These calculated values have been blurred a little, so none is exact

{"compound": "4H-SiC", "space_group": "P63mc", "system": "complex of Be at a Si site and a P atom occupying a C site", "method": "approximate HSE06", "ε(+1/0) above the valence band maximum [eV]": 0.5}
{"compound": "monoclinic ZrO2", "space_group": "P21/c", "system": "Sc_Zr-Si_Zr complex", "method": "approximate HSE06", "remark": "the host may rearrange around Sc_Zr–Si_Zr(+2); the host may rearrange around Sc_Zr(+1)", "binding energy (positive if they attract) (Sc_Zr(+1) + Si_Zr(+1) → Sc_Zr–Si_Zr(+2)) [eV]": 0.29}
{"compound": "polar orthorhombic HfO2", "system": "Ta replacing a Hf atom beside a Sc atom occupying a Hf site", "method": "approximate HSE06", "remark": "some electrons of Sc_Hf–Ta_Hf(-4) may be the host's own; some electrons of Sc_Hf–Ta_Hf(-5) may be the host's own; Sc_Hf–Ta_Hf(-5) may not be converged", "-4/-5 level relative to the VBM [eV]": 5.67}